Task: estimate the ML-DFT-r2SCAN result for Al14Cd8Mo3O37 in I-43m.
Answer: electronic permittivity 3.15

Q: What does ML-r2SCAN and HSE06 give for AgF6KRb2 in C2/m?
A: The electronic permittivity is 2.28.

Q: What does ML-DFT-r2SCAN give for O16Se5Y4Zr4 in P2_1?
A: The electronic permittivity is 5.18.

Task: estimate the ML-DFT-HSE06 result for BeI in Fm-3m.
Answer: electronic permittivity 4.76

Task: estimate the ML-DFT-HSE06 result for GaAlF6 in Imma.
Answer: electronic permittivity 1.95

Task: estimate the ML-DFT-HSE06 result for Ge3Li2O7 in Pbcm.
Answer: electronic permittivity 3.08

Task: estimate the ML-DFT-HSE06 result for H18K6LiN9Na2 in P2_1.
Answer: electronic permittivity 2.40

Task: estimate the ML-DFT-r2SCAN result for SrMg2Cu3Si3O12 in Imma.
Answer: electronic permittivity by r2SCAN 3.54

Task: estimate the ML-r2SCAN and HSE06 result for CdO2 in Pnnm.
Answer: electronic permittivity 3.75

Task: estimate the ML-DFT-HSE06 result for Cd4P3Rb in R-3m.
Answer: electronic permittivity 9.8

Q: What does ML-DFT-HSE06 give for Eu2F24RbSb2Tl in P-1?
A: The electronic permittivity is 2.19.

Q: What does ML-DFT-HSE06 give for BaHI3O9 in P2_1/c?
A: The electronic permittivity is 3.50.